Surrogate-model predictions

When the C_O-V_Zr pair in monoclinic ZrO2 is calculated with ML-predicted HSE06 (remark: shallow levels aren't counted), the transition level below conduction band (-1/-2) is 1.21 eV.